* tetragonal Ga₃LiN₄Zn (space group P-42m, #111): ML-HSEsol predicted direct band gap 2.54 eV
* Ca2NbO5 (space group P2/c): ML-r²SCAN+rVV10 crystallographic density D_x 4.06 g/cm3
* cubic Mo₆SbTi (space group Pm-3, #200): ML-r2SCAN reflectance (λ = 450 nm) 60.4 %
* Be3NbFeNiPt3 (space group P4/mbm): ML-r2SCAN Poisson's ratio 0.313
* tetragonal Au₂BaO₄ (space group I4₁/a, #88): ML-r2SCAN highest polar longitudinal optical phonon frequency 638 1/cm
* MgLaLiTe3 (space group P21/m): ML-r²SCAN+rVV10 12 component of the elastic stiffness tensor in Voigt notation 24 GPa
* monoclinic O₂P (space group P2₁/m, #11): ML-r²SCAN+rVV10 shifted to the HSE06 gap double refraction for 589 nm light 0.134
* CuZn2AlTe4 (space group I-42m), interstitial P: ML-r²SCAN, against HSE06's band edges depth of the deepest CTL from the closest band edge 0.92 eV